Machine-learning estimates, not calculations

Ag2ZnSiS4(010) on SnO2(100) by surrogate r2SCAN+rVV10 => work of separation 0.48 J/m²